(01-15) Zr<sub>5</sub>Al<sub>6</sub>C<sub>9</sub> surface (space group R-3m) / ML-r2SCAN+rVV10 / vacuum work function: 3.78 eV
melt-quenched amorphous 85TiO<sub>2</sub>-15SiO<sub>2</sub> (mol%) / ML-r2SCAN with HSE06's shift (remark: a learned potential made the glass; this method failed a lab check) / estimated Tauc band gap: 4.10 eV
melt-quenched amorphous Al<sub>0.86</sub>Si<sub>0.14</sub>O<sub>1.283</sub>N<sub>0.192</sub> / ML-r2SCAN with HSE06's shift (remark: a learned potential made the glass; this method failed a lab check) / estimated Tauc band gap: 5.29 eV
melt-quenched amorphous 53ZnO–36.5SiO<sub>2</sub>–10.5Al<sub>2</sub>O<sub>3</sub> (mol%) / ML-r2SCAN+rVV10 (remark: a learned potential made the glass) / energy of formation ΔE<sub>f</sub>: -2.45 eV per atom
Pnma ThS<sub>2</sub> (001)/F-43m InP (111)A interface, fit 3 / ML-r2SCAN+rVV10 with HSE06 band edges / valence band step from InP to ThS<sub>2</sub>: -0.54 eV
Ca<sub>2</sub>Mg<sub>2</sub>Bi<sub>3</sub> (space group C2/m) / ML-r2SCAN+rVV10 / hole effective mass m<sub>h</sub>*: 0.309 m₀
bilayer CuCl2 / ML-r2SCAN+rVV10 (remark: this method failed a lab check) / reversible work of separation per unit interface area: 0.211 J/m^2
Mn<sub>3</sub>Ca/a-ZrO<sub>2</sub> gate stack, with 4.5 O/nm² at the interface / ML-DFT (r2SCAN) (remark: a learned potential made the glass) / ideal work of separation with unrelaxed surfaces: 3.06 J/m^2
Ru (10-10) contact to 1L-ZrS<sub>3</sub> / ML-r2SCAN+rVV10 with HSE06 band edges (remark: this method failed a lab check) / n-SBH: 0.17 eV
Ti<sub>3</sub>GeO<sub>8</sub> (space group P2), Cl interstitial / an ML model of the study of a defect (r2SCAN, against HSE06's band edges, with one trapped carrier's self-interaction removed) (remark: further charges may be stable) / ΔH<sub>f</sub> of the defect at E<sub>F</sub> = E<sub>VBM</sub> + E<sub>g</sub>/2 in its most favorable growth limit: 6.77 eV
KLaTe<sub>2</sub> (space group R-3m), Ba-on-K substitution, under the most favorable growth conditions for the defect / ML-r2SCAN+rVV10 with HSE06 band edges (remark: further charges may be stable) / midgap formation energy: -0.73 eV
Cu<sub>5</sub>Se<sub>4</sub>O (space group Cmm2) / an ML model of an optimally tuned hybrid with spin-orbit coupling / estimated E<sub>g</sub>: 0.60 eV